Surrogate-model predictions

SrSn(010) deposited on Ni$_{2}$B(211) | ML-predicted r²SCAN+rVV10 | work of separation per unit area 1.82 J/m²
CaTi$_{2}$O$_{4}$(021) deposited on IrGe(001) | ML-predicted r²SCAN+rVV10 | work of separation per unit area 3.01 J/m²